# Predictions of a model fitted to DFT for possibly hypothetical materials (not first-principles results)

1. orthorhombic Tm3Mn2Ge2 (space group Pbcm), (111) facet: ML-r2SCAN work function 3.27 eV
2. rhombohedral SrMg2Ni9 (space group R-3m), (01-15) facet: ML-RPBE adsorption energy of C by RPBE 1.59 eV
3. orthorhombic Ti5VCu4Ni2W2 (space group Cmmm): ML-r2SCAN bulk modulus 175 GPa
4. trigonal GaBN2 (space group P3m1): ML-r2SCAN static permittivity 11.9
5. interface of AlGaP (56.25% Al) with InAlP (37.5% In), (001) orientation, at the in-plane lattice constant of GaAs: ML-HSE06 + spin-orbit coupling (remark: this method failed a lab check) electron barrier from the first layer into the second 0.15 eV
6. cubic ThAu2Cd (space group Fm-3m): ML-r2SCAN shear modulus 20.1 GPa
7. gallium-selenium-sulfur glass (57 at.% Ga, 20 at.% Se and 23 at.% S): ML-r2SCAN+rVV10 (remark: a learned potential made the glass) Young's modulus 60 GPa
8. orthorhombic Ti3PtO (space group Cmcm), (130) facet: ML-r2SCAN adsorption energy of NH3 by r2SCAN -1.26 eV